Machine-learning estimates, not calculations

α-quartz GeO2 (space group P3121), interstitial Fe next to interstitial Na by ML-hybrid DFT (HSE06) (remark: shallow levels aren't counted) => trap level E$_t$ − E$_v$ (1+/0) 4.82 eV
monoclinic HfO$_2$, In$_{Hf}$–B$_{Hf}$ by ML-predicted hybrid DFT (HSE06) (remark: shallow levels aren't counted) => trap level E$_t$ − E$_v$ (3−/4−) 5.61 eV
InP, W$_{In}$–Hf$_{In}$ by ML-predicted hybrid DFT (HSE06) (remark: shallow levels aren't counted) => trap level E$_t$ − E$_v$ (1+/0) 1.32 eV
ZnTe, Au hopping between interstitial positions, +1 charge state by surrogate DFT (r2SCAN) => migration barrier 0.37 eV
alpha-quartz SiO$_2$ (space group P3$_2$21), K$_{i}$–F$_{O}$ by estimated hybrid DFT (HSE06) => binding energy (neutral defects, isolated defects minus complex) 4.34 eV
GaAs, Hf hopping between interstitial positions, neutral by ML-estimated DFT (r2SCAN) => migration barrier 1.58 eV
beta-Ga2O3 (space group C2/m), F on O's site next to interstitial Ga by ML-estimated hybrid DFT (HSE06) (remark: shallow levels aren't counted) => trap level E$_t$ − E$_v$ (2+/0) 3.97 eV
cubic Y$_2$O$_3$, Ta$_{Y}$–P$_{O}$ by estimated hybrid DFT (HSE06) (remark: shallow levels aren't counted) => trap level E$_t$ − E$_v$ (7+/5+) 1.38 eV
cubic ordered Si$_{0.5}$Ge$_{0.5}$ (space group F$\bar{4}$3m), vanadium hopping between interstitial positions, ordered zinc-blende, +1 charge state by ML-predicted DFT (r2SCAN) => migration barrier 0.99 eV
ZnO, Mg$_{Zn}$–As$_{Zn}$ by estimated hybrid DFT (HSE06) (remark: shallow levels aren't counted) => trap level E$_t$ − E$_v$ (2+/1+) 1.41 eV
2H-MoS2 (space group P63/mmc), Ca on Mo's site next to Zn on Mo's site by ML-hybrid DFT (HSE06) (remark: shallow levels aren't counted) => trap level E$_t$ − E$_v$ (1−/2−) 0.7 eV
m-ZrO$_2$, Fe$_{i}$–C$_{O}$ by surrogate hybrid DFT (HSE06) (remark: shallow levels aren't counted) => trap level E$_t$ − E$_v$ (4+/2+) 2.51 eV
wurtzite AlN (space group P63mc), Ba on Al's site next to Si on N's site by ML-predicted hybrid DFT (HSE06) => binding energy (Ba$_{Al}^{1-}$ + Si$_{N}^{1+}$ ⇌ (Ba$_{Al}$–Si$_{N}$)$^{0}$, isolated defects minus complex) 1.67 eV
bixbyite In$_2$O$_3$, F$_{i}$–v$_{O}$ by estimated hybrid DFT (HSE06) (remark: shallow levels aren't counted) => trap level E$_t$ − E$_v$ (2+/1+) 0.15 eV
rutile SnO$_2$, Ti$_{Sn}$–Li$_{Sn}$ by estimated hybrid DFT (HSE06) (remark: shallow levels aren't counted) => trap level E$_t$ − E$_v$ (2−/3−) 2.01 eV
tetragonal TiSrO$_3$ (space group I4/mcm), Cu hopping between interstitial positions, tetragonal, +3 charge state by ML-predicted hybrid DFT (HSE06) => migration barrier 1.83 eV